Surrogate-model predictions

ML-estimated r²SCAN+rVV10 gives P63/mmc Hf2S(0001) on Pnma GdAlO3(110) (remark: this method failed a lab check: work of separation) an ideal work of separation (W_sep) of 2.3 J/m².
ML-estimated r²SCAN+rVV10 gives P4/mbm Nb3Si2(110) on P-3m1 MgBr2(0001) (remark: this method failed a lab check: work of separation) an ideal work of separation (W_sep) of 0.4 J/m².
ML-estimated r²SCAN+rVV10 predicts that hexagonal Co(10-10) on top of tetragonal MnIr(110) has an ideal work of separation (W_sep) of 4.6 J/m².
ML-estimated r²SCAN+rVV10 predicts that orthorhombic GaO2H(100) on top of cubic RbCaF3(100) has an ideal work of separation (W_sep) of 0.6 J/m².
ML-estimated r²SCAN+rVV10 predicts that Pmc21 AlGaN2(010) [wurtzite (10-10)] on 6H SiC(0001)B has an ideal work of separation (W_sep) of 3 J/m².
ML-estimated r²SCAN+rVV10 gives tetragonal MoSi2(101) on top of tetragonal CuAu(101) an ideal work of separation (W_sep) of 2.9 J/m².
ML-estimated r²SCAN+rVV10 gives hexagonal Be(0001) on top of cubic K(110) an ideal work of separation (W_sep) of 1.2 J/m².
ML-estimated r²SCAN+rVV10 gives P4/nmm InBi(001) on I-4 Cu2ZnSnSe4(100) (remark: this method failed a lab check: work of separation) an ideal work of separation (W_sep) of 0.8 J/m².
ML-estimated r²SCAN+rVV10 predicts that cubic BaMoO3(110) on top of hexagonal ThNi2(10-10) has an ideal work of separation (W_sep) of 2.3 J/m².
ML-estimated r²SCAN+rVV10 predicts that tetragonal Sn(110) on top of cubic SrF2(111) (remark: this method failed a lab check: work of separation) has an ideal work of separation (W_sep) of 0.3 J/m².
ML-estimated r²SCAN+rVV10 gives cubic CuAu3(110) on top of cubic SiC2N4(100) (remark: this method failed a lab check: work of separation) an ideal work of separation (W_sep) of 0.9 J/m².
ML-estimated r²SCAN+rVV10 gives cubic Na(110) on top of hexagonal PtSn(10-11) an ideal work of separation (W_sep) of 1.8 J/m².
ML-estimated r²SCAN+rVV10 gives Pm-3m BaNbO3(111) on P-6m2 MoC(11-20) an ideal work of separation (W_sep) of 3.8 J/m².
ML-estimated r²SCAN+rVV10 predicts that cubic VN(100) on top of cubic KBr(100) (remark: this method failed a lab check: work of separation) has an ideal work of separation (W_sep) of 0.3 J/m².
ML-estimated r²SCAN+rVV10 predicts that I-4 Ti3Ge(110) on Fm-3m GeTe(110) (remark: this method failed a lab check: work of separation) has an ideal work of separation (W_sep) of 1.8 J/m².
ML-estimated r²SCAN+rVV10 gives hexagonal CuScO2(11-22) on top of cubic AlP(110) an ideal work of separation (W_sep) of 1.7 J/m².
ML-estimated r²SCAN+rVV10 predicts that Tl(0001) in contact with CaSnO3(001) (remark: this method failed a lab check: a work of adhesion's change between two substrates) has a separation work of 0.8 J/m².
ML-estimated r²SCAN+rVV10 predicts that tetragonal Ta4N5(001) on top of cubic Pt(100) has an ideal work of separation (W_sep) of 3.5 J/m².
ML-estimated r²SCAN+rVV10 gives hexagonal NdGa2(0001) on top of tetragonal MoSi2(101) an ideal work of separation (W_sep) of 3 J/m².
ML-estimated r²SCAN+rVV10 gives rhombohedral RbNdSe2(10-11) on top of monoclinic HfO2(10-1) an ideal work of separation (W_sep) of 0.9 J/m².
ML-estimated r²SCAN+rVV10 gives trigonal Ag2F(10-10) on top of hexagonal Os(0001) an ideal work of separation (W_sep) of 2.3 J/m².
ML-estimated r²SCAN+rVV10 gives cubic ZrB12(100) on top of cubic ThSe(100) an ideal work of separation (W_sep) of 2.5 J/m².
ML-estimated r²SCAN+rVV10 gives P63/mmc Nb4AlC3(0001) on R-3 MgPdF6(11-20) (remark: this method failed a lab check: work of separation) an ideal work of separation (W_sep) of 5.2 J/m².
ML-estimated r²SCAN+rVV10 gives cubic CoSi2(110) on top of orthorhombic DyCl3(021) (remark: this method failed a lab check: work of separation) an ideal work of separation (W_sep) of 0.4 J/m².
ML-estimated r²SCAN+rVV10 predicts that R-3m MoB2(10-11) on I41md TaAs(001) has an ideal work of separation (W_sep) of 5 J/m².
ML-estimated r²SCAN+rVV10 predicts that P42/mnm IrO2(100) on Fd-3m HfMo2(110) has an ideal work of separation (W_sep) of 5.5 J/m².
ML-estimated r²SCAN+rVV10 predicts that hexagonal Mo2GaC(0001) on top of orthorhombic TiGe2(111) has an ideal work of separation (W_sep) of 3.8 J/m².
ML-estimated r²SCAN+rVV10 predicts that cubic Nb3Te(111) on top of W(110) (Im-3m) has an ideal work of separation (W_sep) of 4.3 J/m².
ML-estimated r²SCAN+rVV10 gives cubic NbIr3(111) on top of cubic CoSi2(111) an ideal work of separation (W_sep) of 4.3 J/m².
ML-estimated r²SCAN+rVV10 predicts that orthorhombic CaTi2O4(001) on top of hexagonal PdTe(10-10) has an ideal work of separation (W_sep) of 1.9 J/m².
ML-estimated r²SCAN+rVV10 predicts that rhombohedral Ni3Se2(10-11) on top of cubic PbSe(100) (remark: this method failed a lab check: work of separation) has an ideal work of separation (W_sep) of 0.8 J/m².
ML-estimated r²SCAN+rVV10 predicts that P4/nmm BaHfN2(001) on I-42m Cu2CdSiTe4(001) has an ideal work of separation (W_sep) of 1.1 J/m².